# Estimates from a network trained on simulations for known or invented materials

Compound & Symmetry & Case & Theory & Remark & Transition level above valence band (0/-1) [eV] \\
\hline
monoclinic BaScAl₂Sb₃P₁₀ & Cc & vacancy on the antimony sublattice (V_Sb) & ML-r2SCAN+rVV10 with HSE06 band edges & further charges may be stable & 0.64 \\
orthorhombic Ba₄MgSi₂N₆ & Fddd & vacancy on the magnesium sublattice (V_Mg) & ML-DD-RSH-CAM & further charges may be stable & 1.17 \\
hexagonal Er₃CuSnS₇ & P6₃ & nitrogen at the sulfur position (N_S) & ML-r2SCAN with HSE06 band edges & further charges may be stable; 4f levels left out & 0.78 \\
monoclinic Mg₄Ge₃PdO₁₄ & Cm & lithium at the magnesium position (Li_Mg) & ML-r2SCAN with HSE06 band edges & further charges may be stable & 1.12 \\